A fitted model's guesses for real and hypothetical materials (not first-principles results).

1. Zr3SN (Cmcm): ML-r2SCAN meta-GGA imaginary part of the interband dielectric function at 0.75 eV 41.2